Surrogate-model predictions (not first-principles results).

Formula & Functional & Remark & Reversible work of separation per unit interface area [J/m2] \\
\hline
two-layer AcSe3 slab & ML-r²SCAN+rVV10 & this method failed a lab check & 0.324 \\
two-layer ZrTe2 slab & ML-r²SCAN+rVV10 & this method failed a lab check & 0.323 \\
two-layer Bi3Te4 slab & ML-r²SCAN+rVV10 & this method failed a lab check & 0.332 \\
two-layer MnSe2 slab & ML-r²SCAN+rVV10 & this method failed a lab check & 0.316 \\